Machine-learning estimates, not calculations

| Formula | Space group | Case | Theory | Remark | Result |
|---|---|---|---|---|---|
| 4H-SiC | P63mc | Ag on C's site next to Sc on Si's site | surrogate HSE06 | shallow levels aren't counted | (-2/-3) charge transition level above the VBM 2.86 eV |
| monoclinic HfO2 | P21/c | Mo on Hf's site next to interstitial Li | ML-estimated HSE06 | shallow levels aren't counted | (+2/+1) charge transition level above the VBM 3.01 eV |